Estimates for ideal, clean interfaces

Task: estimate the ML-estimated r²SCAN+rVV10 result for AgAlSe2 (101) [I-42d] on a CaSe (100) [Fm-3m] substrate.
Answer: work of separation 0.46 J/m²